These calculated values have been blurred a little, so none is exact.

In approximate hybrid DFT (HSE06), the binding energy of the complex (> 0 is attractive) for neutral pair from neutral constituents associated with a defect pair of S at the O position and Zr at the Ga position in β-Ga₂O₃ is about -0.19 eV.
Estimated partition energy ΔE_part (Si₀.₅Ge₀.₅ − Si) for Cl_i at the Si₀.₅Ge₀.₅/Si(001) heterointerface (2D concentration of 1.69×10¹⁴ atoms per cm²) (remark: the alloy is an ordered stand-in) (approximate DFT (r2SCAN)): about -0.04 eV.
Turning to the In₀.₅Ga₀.₅P/GaAs(001) interface, the approximate DFT (r2SCAN) Ev(In₀.₅Ga₀.₅P) - Ev(GaAs) amounts to about -0.23 eV.
Based on approximate hybrid DFT (HSE06), the migration energy barrier along the [0 1 0] direction for As-vacancy-assisted migration of As-site S in ordered zinc-blende InGaAs₂ (+2 charge state) (remark: The search reached its limit of time before it had tried every likely hop, so a lower path is likelier than usual; The guest and the vacancy have formal charges of one sign, so they may repel, and be kept together only by the definition) is estimated at 2.09 eV.
Approximate DFT (r2SCAN) predicts the energy to transfer the dopant from the InP interior to the interface for O in place of As or P at the interface of In0.5Ga0.5As on InP(001) (1.43×10¹⁴ per cm²) to be about -0.02 eV.
Next is a defect pair of F at the O position and Zr at the Hf position in monoclinic HfO₂ (P2₁/c), where approximate hybrid DFT (HSE06) puts the donor ionization energy (+1/0) at about 0.61 eV.
The site-energy difference ΔE (In₀.₂₅Ga₀.₇₅As interior − GaAs interior) that approximate hybrid DFT (HSE06) assigns to Mg incorporated on Ga or In sites at the In₀.₂₅Ga₀.₇₅As/GaAs(001) heterojunction interface (2D concentration of 1.56×10¹⁴ atoms per cm²) is about -0.31 eV.
System: O-vacancy-assisted migration of O-site S in tetragonal SnO (neutral) (remark: The lowest form's or the saddle's largest moves, in the smaller cell and then in HSE06, add up to over 0.8 Å, so HSE06's value is less sure); functional: approximate hybrid DFT (HSE06); migration energy barrier Em parallel to the (0 0 1) plane: 1.52 eV.
The approximate r2SCAN+rVV10 with HSE06 band edges result for the Ev(Ca₂Ge) - Ev(GeTe) of Pnma Ca2Ge(011) on R3m GeTe(11-20) is -0.15 eV.
Using approximate DFT (r2SCAN), we find that the energy to transfer the dopant from the GaAs interior to the interface for Zn incorporated on Al or Ga sites at the Al₀.₂₅Ga₀.₇₅As/GaAs(001) heterojunction interface (2D concentration of 1.56×10¹⁴ atoms per cm²) is 0.07 eV.
The approximate DFT (r2SCAN) functional places the strongest segregation energy for Co in Mo at 700 K at -1.56 eV.
Turning to a defect pair of N at the O position and Ta at the Hf position in ferroelectric orthorhombic HfO₂ (remark: some electrons of N_O–Ta_Hf(-3) may be the host's own), the approximate DFT (r2SCAN) binding energy of the complex (> 0 is attractive) for (N(O)–Ta(Hf))′′′ formed from N(O)′ + Ta(Hf)′′ amounts to 0.20 eV.
The binding energy of the complex (> 0 is attractive) for neutral pair from neutral constituents that approximate hybrid DFT (HSE06) assigns to a defect pair of C at the Ga position and Mn at the Ga position in wurtzite GaN is 2.25 eV.
At the approximate hybrid DFT (HSE06) level, the acceptor ionization energy (0/−1) for a defect pair of Al at the Si position and a Si vacancy in 4H-SiC (remark: Al_Si–v_Si(0) can rearrange into a lower defect; Al_Si–v_Si(-1) can rearrange into a lower defect; Al_Si–v_Si can rearrange into a lower defect) is 0.38 eV.
In approximate r2SCAN+rVV10 with HSE06 band edges, the Ec(Sb₂Te₃) - Ec(PtO₂) associated with an antimony telluride/platinum dioxide heterobilayer is -0.18 eV.
The short answer is that the approximate hybrid DFT (HSE06) energy at the N site in the second atomic layer of GaN relative to the main interface site for Bi in place of N at the interface of Al0.25Ga0.75N on GaN(0001) (2.85×10¹⁴ per cm²) is -0.01 eV.
Approximate r2SCAN (Ansatz, on a learned potential's structure, mesh ang: 48) segregation energy normalized by the number of defects for the Cu Σ5(210) GB with interstitial O (site 2) in a 2× supercell: -1.1 eV.
